Rb3TlTe2O8 in P-3m1 by ML-hybrid DFT (HSE06) → electronic part of the relative permittivity (ε$_{el}$) 2.86
Sc$_{3}$As in Pnma, no. 62, Sc_As–As_Sc double antisite, charge: 0 by ML-DFT (r2SCAN) → swap energy ΔE$_{swap}$ for two nearby atoms 3.45 eV
Hf2Mn2Ga5Pd6 in C2221 by ML-DFT (r2SCAN) → ω$_{p}$ 2.86 eV
RbTlCaBr$_{6}$(0001) slab in P$\bar{3}$1c, no. 163, from the bulk band edges by ML-hybrid DFT (HSE06) → ionization potential (IP) 7.19 eV
P$_{4}$Pd$_{3}$(101) slab in C2/m, no. 12 by ML-DFT (r2SCAN) → γ$_{surf}$ 0.82 J m-2
CdGeAsP in Cc, In on Cd's site by ML-r²SCAN with HSE06 band edges (remark: further charges may be stable) → (+/0) donor level above the valence band 1.05 eV
interface of β-Al$_{1.25}$Ga$_{0.75}$O$_{3}$ with β-Al$_{0.75}$Ga$_{1.25}$O$_{3}$, coherently strained to ($\bar{2}$01)-oriented β-Al$_{0.75}$In$_{0.5}$Ga$_{0.75}$O$_{3}$ by an ML model of a dielectric-dependent hybrid with spin–orbit coupling (remark: this method failed a lab check) → conduction band offset of the second layer with respect to the first layer -0.43 eV
MgHgTe$_{2}$ in R3m, no. 160 by ML-DFT (r2SCAN) → κ$_{L}$ (avg., isotopically pure, 300 K, r2SCAN-BTE) 1.73 W/m-K
CsKU$_{2}$Tl$_{4}$Cl$_{12}$ in P2/m, no. 10 by ML-r²SCAN+U+rVV10 → effective mass of electrons 0.97 m₀
MnPbBr$_{4}$ in Cm, no. 8 by ML-r²SCAN+rVV10 → effective mass of electrons 0.92 m₀
BaLaMgWO$_{5}$N in P1, no. 1, oxygen-site vacancy, in the growth limit that most favours this defect by ML-r²SCAN with HSE06 band edges (remark: further charges may be stable) → midgap formation energy -0.11 eV
MgZnO$_{2}$ in P4/mmm, no. 123, magnesium-site copper by an ML model of the study of a defect (r²SCAN, against HSE06's band edges) (remark: further charges may be stable) → defect formation energy (DFE) with E$_{F}$ at the center of the band gap, under defect-favoring growth conditions 0.56 eV